Estimated by a model fitted to DFT

zinc monoxide, nearest-neighbor Cd_Zn–V_Zn pair; ML-estimated HSE06 (remark: shallow levels aren't counted); (2+/+) double donor level above the valence band 0.06 eV
hafnium(IV) oxide (Pca2_1), nearest-neighbor Fe_Hf–Cu_i pair; ML-predicted HSE06; pair binding energy for Fe_Hf⁻ + Cu_i⁺ ⇌ (Fe_Hf–Cu_i)⁰ (positive means attraction) 0.76 eV
α-Al2O3 (R-3c), Be on Al's site next to Sn on Al's site; ML-predicted HSE06; pair binding energy for Be_Al⁻ + Sn_Al⁺ ⇌ (Be_Al–Sn_Al)⁰ (positive means attraction) 0.77 eV
rutile titanium(IV) oxide (P4_2/mnm), nearest-neighbor Nb_Ti–Re_Ti pair; surrogate HSE06; pair binding energy for Nb_Ti⁰ + Re_Ti⁰ ⇌ (Nb_Ti–Re_Ti)⁰ (positive means attraction) 0.15 eV
diamond cubic Si (Fd-3m), Cu on Si's site next to interstitial Co; ML-estimated HSE06; pair binding energy for Cu_Si²⁻ + Co_i⁺ ⇌ (Cu_Si–Co_i)⁻ (positive means attraction) 1.4 eV
germanium, interstitial Na atom adjacent to an interstitial vanadium atom; surrogate HSE06; pair binding energy for Na_i⁺ + vanadium_i⁰ + e⁻ ⇌ (Na_i–vanadium_i)⁰ (positive means attraction) 0.47 eV
3C-carborundum (F-43m), nearest-neighbor Pt_C–O_i pair; ML-predicted HSE06 (remark: shallow levels aren't counted); (+/0) donor level above the valence band 1.27 eV
gallium mononitride, migration of the I_N–V_N pair, +3 charge state; ML-estimated r²SCAN; migration barrier 3.99 eV
wurtzite AlN (P63mc), Mn on Al's site next to Si on Al's site; surrogate HSE06; pair binding energy for neutral defects (positive means attraction) 3.98 eV
monoclinic ZrO2 (P21/c), N on O's site next to W on Zr's site; estimated HSE06 (remark: shallow levels aren't counted); (7+/6+) transition level above the valence band 0.54 eV
gallium monoarsenide, nearest-neighbor As_Ga–V_As pair; ML-HSE06; pair binding energy for neutral defects (positive means attraction) 1.72 eV
beta-trisilicon tetranitride (P6_3/m), nearest-neighbor Si_N–Zn_Si pair; ML-predicted HSE06 (remark: shallow levels aren't counted); (+/0) donor level above the valence band 2.48 eV
monoclinic gallium sesquioxide, nearest-neighbor Mo_Ga–V_O pair; ML-predicted HSE06 (remark: shallow levels aren't counted); (3+/2+) triple donor level below the conduction band 1.95 eV
AlAs (F-43m), La migration by the interstitial mechanism, zinc-blende, charge +3; surrogate r²SCAN; migration barrier 1.54 eV
magnesium monoxide, nearest-neighbor Lu_Mg–Cu_i pair; ML-predicted HSE06 (remark: shallow levels aren't counted); (2+/0) transition level below the conduction band 1.41 eV
diamond (carbon), nearest-neighbor N_C–Sb_C pair; ML-HSE06 (remark: shallow levels aren't counted); (+/0) donor level above the valence band 2.87 eV
CuAu-I ordered InGaAs2 (P-4m2), nearest-neighbor Na_Ga–V_As pair, ordered arrangement of the alloy atoms; estimated HSE06 (remark: shallow levels aren't counted); (+/-) transition level above the valence band 0.13 eV
WSe2 (P63/mmc), B migration by the interstitial mechanism, bulk 2H, charge -1; ML-r²SCAN; migration barrier 1.27 eV
wurtzite beryllium monoxide, migration of the Br_O–V_O pair, +3 charge state; surrogate r²SCAN; migration barrier 4.01 eV